Formula, Symmetry, Method, Heat of formation [eV per atom]
CaAg2SnSe4, P3_221, ML-HSE06+D3, -0.73
SmGd2CSe3, C2/c, ML-r²SCAN+rVV10, -1.79
Ag8Ca3MgGe4O16, Imm2, ML-HSEsol, -1.49
AgIn3As2Se2, P-4m2, ML-r²SCAN, -0.45
Ba4Zn5Si2Pd5, P-1, ML-r²SCAN, -0.55
FeGePO6, P-31c, ML-HSE, -1.86
HfSO5, C2/c, ML-r²SCAN+U, -2.47
Zr7Pd8Sn4Sb4, I-4m2, ML-r²SCAN+rVV10, -0.85
Sc5HgTl3, P63/mcm, ML-r²SCAN, -0.42
AgMn(SO4)F, P-1, ML-r²SCAN+U, -1.72
Ca2PrScAg12, C2/m, ML-r²SCAN, -0.20
SrCuF4, I4_1/a, ML-PBE0, -2.94